ZnTe/Si0.09375Ge0.90625 on Si0.875Ge0.125(110) by ML-HSE06 with spin–orbit coupling → estimated bandgap of ZnTe 0.8 eV